Learned estimates of DFT results for real and hypothetical materials (not simulated directly)

Q: What does ML-r²SCAN+U give for ZrV15O24 (space group P1)?
A: The largest site-resolved magnetic moment is 1.70 μB.